Machine-learning estimates, not calculations

Compound	Symmetry	System	Functional	Result
fluorite CaF2	-	+1 state of Ta_i	estimated HSE06	migration barrier 1.87 eV
Al2O3	R-3c	interstitial Te in charge state +4, corundum	estimated HSE06	energy barrier for diffusion (excluding formation) 3.64 eV